ML-r2SCAN with HSE06 band edges predicts that H_i in rhombohedral copper(I) gallium oxide [R-3m, #166] (remark: further charges may be stable) has a (0/-) thermodynamic transition level above the valence band edge of 2.22 eV.

ML-r2SCAN with HSE06 band edges gives YSi on AlSb(110) (remark: this method failed a lab check) a Schottky barrier Φn of 0.80 eV.

ML-r2SCAN+rVV10 gives a-Si–Al–O–N (26 at.% Si, 10.6 at.% Al, 54.5 at.% O and 8.9 at.% N) (remark: a learned potential made the glass) a ΔEf of -2.70 eV per atom.

ML-hybrid DFT (HSE06) predicts that monoclinic ZrNiB [P21/m, #11] has an estimated E_gap of 0.00 eV.

ML-r2SCAN+rVV10 gives a-GeTeSe (atomic ratio Ge:Te:Se = 13:28:59) (remark: a learned potential made the glass) a Young's modulus (Y) of 15.3 GPa.

ML-r2SCAN+rVV10 predicts that K2Y2AlInS8 [P21] (at 300 K) has a lattice thermal conductivity without isotope scattering of 0.93 W m-1 K-1.

ML-DFT (r2SCAN) gives the (112) facet of tetragonal RhAl5 [I4/mcm, #140] a workfunction of 4.23 eV.

ML-hybrid DFT (HSE06) predicts that rhombohedral MgSc2SnO6 [R3, #146] has an estimated E_gap of 5.68 eV.

ML-HSE06 + spin-orbit coupling gives Ge/Si0.71875Ge0.28125 on GaAs(001) (remark: this method failed a lab check) a valence-band offset (first layer minus the second layer) of 0.46 eV.

ML-r2SCAN+rVV10 predicts that NiAl (110)/ZnO (10-10) (remark: this method failed a lab check) has a work of separation of 1.76 J m-2.

ML-r2SCAN+rVV10 predicts that a-TiSiC (atomic ratio Ti:Si:C = 38:18:44, density 2.709 g/cm³) (remark: a learned potential made the glass) has a Young's modulus (Y) of 255 GPa.

ML-DFT (r2SCAN) gives monoclinic Th3Si2 [C2/m, #12] a r2SCAN plasma frequency of 2.54 eV.

ML-r2SCAN+rVV10 predicts that the N–C antisite pair in monoclinic C3H4O2N2 [C2/c, #15] (charge: 0) has an energy required to interchange two atoms on nearby lattice sites of 1.11 eV.

ML-r2SCAN+rVV10 predicts that tetragonal K5PdAgO2 [P4/mmm, #123] has a hole effective mass of 4.1 m0.

an ML model of the study of a defect (r2SCAN+rVV10, against HSE06's band edges) predicts that Yb on In's site in Ba4In2Te2Se5 [P4/mbm] (remark: further charges may be stable) has an energy of formation of the defect with the Fermi energy at the gap centre, in the growth limit that favours it of 0.75 eV.

ML-r2SCAN+rVV10 gives the (10-11) facet of rhombohedral CoGaGe [R-3m, #166] a workfunction of 4.64 eV.

ML-r2SCAN+rVV10 with HSE06 band edges predicts that GdGaO3 (100) with a Pd3S (110) overlayer (remark: this method failed a lab check; 4f levels left out) has a Schottky barrier Φn of 2.70 eV.

ML-r2SCAN with HSE06 band edges predicts that Br on Se's site in YCuSe2 [C2/m] (remark: further charges may be stable) has a (+/0) thermodynamic transition level above the valence band edge of 1.93 eV.

ML-DFT (r2SCAN) gives monoclinic PtPd2Ga [C2/m, #12] an ωp of 4.76 eV.

ML-DFT (r2SCAN) gives cubic Hf2In2O7 [Fd-3m, #227] (at 300 K) a lattice thermal conductivity without isotope scattering of 1.71 W m-1 K-1.

ML-r2SCAN, quasi-harmonic to first order predicts that monoclinic Li3GeTeSe2 [P21/c, #14] has a r²SCAN orientation-averaged coefficient of linear thermal expansion at 300 K of 23.0 ppm/°C.

an ML model of a learned potential gives a-GeSiTeSe (atomic ratio Ge:Si:Te:Se = 16:22:32:30) a mass per unit volume of 4.08 g/cm^3.

ML-DFT (r2SCAN) gives orthorhombic MgCdSeS [Pca21, #29] (temperature: 300) a direction-averaged phonon thermal conductivity of the isotopically pure crystal at 300 K from the Boltzmann transport equation with r2SCAN of 5.7 W m-1 K-1.

ML-DFT (r2SCAN) gives the (010) facet of monoclinic Sr2MgTeO6 [P21/c, #14] a valence band maximum below the vacuum level of 6.25 eV.